These calculated values have been blurred a little, so none is exact

With approximate HSE, we obtain for the S_O-Y_Hf associate in monoclinic HfO2 [P2_1/c] (remark: the host may rearrange around S_O–Y_Hf(+5); S_O–Y_Hf(+5) may not be converged; a level of S_O–Y_Hf may be missing) a transition level below conduction band (+5/+3) of 4.58 eV.
With approximate HSE, we obtain for the S_O-K_i associate in quartz (SiO2) [P3_221] (remark: S_O–K_i(+1) is lower with its parts further apart; the host may rearrange around S_O–K_i(-1)) a transition level above valence band (+1/-1) of 6.06 eV.
Calculations on the Cu_Ga-N_As associate in zinc-blende GaAs [F-43m] with approximate HSE yield a transition level above valence band (-1/-2) of 0.58 eV.
With approximate HSE, we obtain for the C_O-F_O associate in HfZrO4 [Pc] (ordered alloy structure) a transition level above valence band (+1/-1) of 3.08 eV.